Neural-network predictions for materials that may not exist

compound & space group & theory & reflectivity (550 nm) [%] \\
\hline
Ta2W2As & I4/mmm & ML-r2SCAN meta-GGA & 55.4 \\